Formula  Method  Remark  Electron barrier [eV]
BaNbO3(100) deposited on cubic HfO2(111)  ML-r²SCAN+rVV10 with HSE06 band edges  this method failed a lab check  0.76
VTc(110) deposited on NiWO4(120)  ML-r²SCAN+rVV10 with HSE06 band edges  this method failed a lab check  0.72
LaNi2(111) deposited on Te(10-10)  ML-r²SCAN+rVV10 with HSE06 band edges  this method failed a lab check  0.28
Al(110) deposited on SrTe(100)  ML-r²SCAN+rVV10 with HSE06 band edges  this method failed a lab check  0.77
cubic TaN(100) deposited on GaGeTe(0001)  ML-r²SCAN+rVV10 with HSE06 band edges  this method failed a lab check  0.09
Fm-3m ThGe(100) on F-43m AlP(110)  ML-r²SCAN+rVV10 with HSE06 band edges  this method failed a lab check  0.64
Y2C(10-14) deposited on LaYO3(001)  ML-r²SCAN+rVV10 with HSE06 band edges  this method failed a lab check  2.23
MnGa(101) deposited on SrTiO3(100)  ML-r²SCAN+rVV10 with HSE06 band edges  this method failed a lab check  0.32
Al(111) deposited on cubic PbTiO3(100)  ML-r²SCAN+rVV10 with HSE06 band edges  this method failed a lab check  0.20
BaAg5(11-21) deposited on AlF3(11-20)  ML-r²SCAN+rVV10 with HSE06 band edges  this method failed a lab check  1.87
CuS2(100) deposited on AlN(11-20)  ML-r²SCAN+rVV10 with HSE06 band edges  this method failed a lab check  3.76
Ta2N(0001) deposited on GeS2(001)  ML-r²SCAN+rVV10 with HSE06 band edges  this method failed a lab check  1.78
Ni2In3(01-11) deposited on SrNb2O6(010)  ML-r²SCAN+rVV10 with HSE06 band edges  this method failed a lab check  0.45
SrMg(100) deposited on Rb2O(111)  ML-r²SCAN+rVV10 with HSE06 band edges  this method failed a lab check  1.94
LaSb(100) deposited on GaF3(0001)  ML-r²SCAN+rVV10 with HSE06 band edges  this method failed a lab check  1.10
ScAl3(111) deposited on KAlF4(001)  ML-r²SCAN+rVV10 with HSE06 band edges  this method failed a lab check  5.44
C2/m NbSb2(001) on Ia-3 In2O3(100)  ML-r²SCAN+rVV10 with HSE06 band edges  this method failed a lab check  -0.46
P-6m2 WC(10-10) on P63mc ZnO(10-10)  ML-r²SCAN+rVV10 with HSE06 band edges  this method failed a lab check  0.17
Mg(10-10) deposited on BiO2(100)  ML-r²SCAN+rVV10 with HSE06 band edges  this method failed a lab check  0.16
Pt(111) deposited on c-BN(100)  ML-r²SCAN+rVV10 with HSE06 band edges  this method failed a lab check  3.79
TbAs(100) deposited on MoO3(100)  ML-r²SCAN+rVV10 with HSE06 band edges  this method failed a lab check; 4f levels left out  0.29
MnPt(101) deposited on Bi2Te3(0001)  ML-r²SCAN+rVV10 with HSE06 band edges  this method failed a lab check  -0.80
Ru7B3(10-10) deposited on NiSi3P4(102)  ML-r²SCAN+rVV10 with HSE06 band edges  this method failed a lab check  0.48
Fm-3m HfN(100) on Pnma SrH2(100)  ML-r²SCAN+rVV10 with HSE06 band edges  this method failed a lab check  0.83
Co2AlSi2(0001) deposited on c-BN(110)  ML-r²SCAN+rVV10 with HSE06 band edges  this method failed a lab check  2.73
Fd-3m TiW(111) [bcc (111)] on P3m1 CuScS2(11-20)  ML-r²SCAN+rVV10 with HSE06 band edges  this method failed a lab check  0.59
NiTe2(0001) deposited on Sr3Sn2O7(100)  ML-r²SCAN+rVV10 with HSE06 band edges  this method failed a lab check  2.54
ZrS(001) deposited on BaMg2Sb2(0001)  ML-r²SCAN+rVV10 with HSE06 band edges  this method failed a lab check  0.53
Nb(110) deposited on CaTiSiO5(100)  ML-r²SCAN+rVV10 with HSE06 band edges  this method failed a lab check  0.39
ThSe(100) deposited on SrCaSi(001)  ML-r²SCAN+rVV10 with HSE06 band edges  this method failed a lab check  0.32
Ni2Si(100) deposited on AlGa3N4(010) [wurtzite (11-20)]  ML-r²SCAN+rVV10 with HSE06 band edges  this method failed a lab check  1.60
Pt(111) deposited on AlSb(111)B, lattice match 3  ML-r²SCAN+rVV10 with HSE06 band edges  this method failed a lab check  1.11